# Values estimated by a neural network for materials that may not exist

Formula; Symmetry; System; Theory; Remark; Result
RuIrO5; Pmn21; (120) surface; ML-r2SCAN; -; workfunction 6.6 eV
amorphous Si63La28Zr9 oxide; -; -; ML-r2SCAN; a learned potential made the glass; low-frequency dielectric constant 10
TiC (100) [Fm-3m] grown on HfZrO4 (101) [P-1] [baddeleyite (-101)]; -; -; ML-r2SCAN+rVV10; this method failed a lab check; separation work 1.5 J/m²
Si30Sb13Te38Se19 glass (at.%); -; -; ML-r2SCAN+rVV10; a learned potential made the glass; formation energy relative to the pure elements -0.1 eV/atom
CoLa2Ge3; P2/m, no. 10; (113) facet; ML-PBEsol; -; workfunction 3.6 eV
KSrRhCl6; P-31c, no. 163; -; ML-r2SCAN+rVV10; -; hole eff. mass 13 m_e
ZnAu2SnS4; Pmmm, no. 47; -; ML-r2SCAN; -; bulk modulus B 45 GPa
Pd6La5Zn; Immm, no. 71; -; ML-r2SCAN; -; predicted bandgap 0.0 eV
ordered Cs0.75K0.25Cl; R-3m, no. 166; (0001) facet; ML-r2SCAN+rVV10; -; valence band maximum below the vacuum level 5.8 eV
CaV2P4; Fddd, no. 70; -; ML-r2SCAN; -; orientation-averaged linear expansion coefficient α(300 K) 11 ppm/°C
BaSe3 (100) [P-42_1m] grown on Ru5Si3 (100) [Pbam], fit 3; -; -; ML-r2SCAN+rVV10; this method failed a lab check; separation work 2.4 J/m²
Al2O3–Ta2O5 glass (71 mol% Al2O3, 29 mol% Ta2O5); -; -; ML-r2SCAN+rVV10; a learned potential made the glass; formation energy relative to the pure elements -3.1 eV/atom
Al (111) [Fm-3m] deposited on IrF3 (01-12) [R-3c]; -; -; ML-r2SCAN+rVV10 with HSE06 band edges; this method failed a lab check; n-type barrier height 2.2 eV
amorphous S34Ge8Se42Ta16; -; -; ML-r2SCAN+rVV10; a learned potential made the glass; E 21 GPa
MoTe2 monolayer contacted by Al (100); -; -; ML-r2SCAN+rVV10 with HSE06 band edges; this method failed a lab check; n-type barrier height 0.6 eV
ordered Ba0.25Ca0.75O; Cmmm, no. 65; (201) facet, from the bulk band edges; ML-r2SCAN; -; valence band maximum below the vacuum level 3.7 eV
KCa4(BO3)3; Ama2; Sr on K's site, in the growth that favours it most; ML-r2SCAN with HSE06 band edges; further charges may be stable; energy of defect formation with the Fermi level at the gap centre -0.4 eV
Sm3Si2O6Cl5; C2/m; neutral Sm vacancy, Sm-rich; ML-r2SCAN; -; formation energy E_f 14.3 eV
Ga2GeTe; I-42d, no. 122; (110) facet, from the bulk band edges; ML-HSE06; -; valence band maximum below the vacuum level 5.0 eV
SiO2–Nb2O5–HfO2 glass (57 mol% SiO2, 21.2 mol% Nb2O5, 21.8 mol% HfO2); -; -; ML-r2SCAN; a learned potential made the glass; low-frequency dielectric constant 9
GaS monolayer contacted by TaN (110); -; -; ML-r2SCAN+rVV10 with HSE06 band edges; this method failed a lab check; n-type barrier height 1.2 eV
TiS3 monolayer contacted by ZrN (100); -; -; ML-r2SCAN+rVV10; -; unrelaxed work of separation W_sep 2.8 J/m²
LuFe3Tc2Ge5; C2/m, no. 12; -; ML-r2SCAN; -; modulus of rigidity 74 GPa
HfSe2 monolayer contacted by Nb (110); -; -; ML-r2SCAN+rVV10; -; unrelaxed work of separation W_sep 1.8 J/m²
Ga26Ge6Te68 glass (at.%); -; -; ML-HSE06; a learned potential made the glass; predicted Eg excluding tail states 1.4 eV
ordered Ga0.5Al0.5Sb; P-4m2, no. 115; interstitial antimony; ML-r2SCAN with HSE06 band edges; further charges may be stable; (0/−1) CTL above the VBM 0.7 eV
TiAl3 on GaN(000-1); -; -; ML-r2SCAN with HSE06 band edges; this method failed a lab check; n-type barrier height 0.4 eV
Zr3Fe8Ir; R3m, no. 160; (10-11) facet; an ML model of the study of adsorption in HSE06+D4 (starting from r2SCAN's structures); -; HSE06-D4 Ead of H -1.0 eV
K2Rb4CdSe4; P6_3mc, no. 186; -; ML-r2SCAN; -; r2SCAN-calculated ε_inf 3.6
Mg4Zn2Ge3O12; Pccn, no. 56; -; ML-r2SCAN+rVV10; -; bulk modulus B 120 GPa
CrTi2N3; C2/m, no. 12; (40-1) facet; ML-r2SCAN; -; surface energy 1.5 J/m²
ZrNCl monolayer contacted by Ir (111); -; -; ML-r2SCAN+rVV10; -; unrelaxed work of separation W_sep 0.4 J/m²